Machine-learning estimates, not calculations

crystal, space group, case, functional, result
zinc-blende InP, F-43m, complex of Ca substituting for In and a Sc atom occupying an In site, surrogate HSE06, neutral binding energy -0.01 eV
bulk 2H-MoS2, -, one Sb atom in place of a host Mo atom and a vacancy on the Mo sublattice on neighbouring sites, ML-estimated HSE06, binding energy (positive if they attract) (Fermi level at the valence band's top) 0.64 eV
3C-SiC, -, B_C-Li_i complex, surrogate HSE06, Fermi-level-dependent binding energy at the valence band's top 0.31 eV
zinc-blende SiGe, -, "Be at an interstitial site adjacent to the Cr_i defect, an ordered alloy", ML-estimated HSE06, charge-conserving binding energy for Be_i(0) + Cr_i(+1) → Be_i–Cr_i(+1) 0.72 eV
InGaZnO4, P2/m, "Sc on the Zn sublattice and substitutional Na on the Zn site side by side, an ordered alloy", ML-predicted HSE06, charge-neutral pair binding energy 3.02 eV
w-AlN, -, complex of As on the N site and a Se_N substitution, ML-estimated HSE06, binding energy with pair and constituents neutral 0.18 eV
diamond, -, extra F atom between lattice sites in the first coordination shell of the C vacancy, estimated HSE06, fixed-charge binding energy for v_C(-1) + F_i(-1) → v_C–F_i(-2) 2.84 eV
bulk hexagonal BN, -, B on N's site next to interstitial Cr, surrogate HSE06, energy released by the reaction B_N(0) + Cr_i(+1) → B_N–Cr_i(+1) 3.24 eV
zinc-blende AlAs, -, Lu on Al's site next to interstitial Cu, surrogate HSE06, stabilization energy of the pair in Lu_Al(0) + Cu_i(+1) → Lu_Al–Cu_i(+1) 0.21 eV
rutile SnO2, -, Ca on Sn's site next to F on O's site, surrogate HSE06, fixed-charge binding energy for Ca_Sn(0) + F_O(+1) → Ca_Sn–F_O(+1) 0.94 eV
monoclinic HfO2, P21/c, Al-on-Hf substitution in the first coordination shell of the Li-on-Hf substitution, ML-estimated HSE06, pair binding energy at total charge -2 0.87 eV
HfZrO4, Pc, "complex of a vacant zirconium site and an extra, interstitial manganese atom, an ordered alloy", surrogate HSE06, stabilization energy of the pair in v_Zr(-4) + Mn_i(+2) → v_Zr–Mn_i(-2) 3.92 eV